Surrogate-model predictions for known or invented materials (not first-principles results)

Ti<sub>5</sub>Si<sub>4</sub>Sn<sub>2</sub>Ru<sub>4</sub>Au in #147 by ML-r²SCAN => shear modulus 69 GPa
La<sub>2</sub>SiO<sub>4</sub>I<sub>2</sub> in #2 by ML-r2SCAN+rVV10 => shear modulus 20.5 GPa